Estimates from a network trained on simulations for possibly hypothetical materials.

compound  symmetry  theory  Poisson ratio
trigonal Y₆ZnSi₂S₁₄  P3  ML-DFT-r2SCAN  0.30
orthorhombic Ca₂IrRuSn₄  Amm2  ML-DFT-r2SCAN  0.29
orthorhombic NbPtSb  Pccn  ML-DFT-r2SCAN  0.36
Ca2YZn3  P4/mmm  ML-DFT-r2SCAN  0.23
Ti2Ga9Sb  P4/mmm  ML-DFT-r2SCAN  0.36
tetragonal Mg₅Fe₄Co  P4/mmm  ML-DFT-r2SCAN  0.26
monoclinic PtSeS  C2/m  ML-r2SCAN+rVV10  0.26
triclinic OsN₃Se₄Cl₄  P1̄  ML-r2SCAN+rVV10  0.29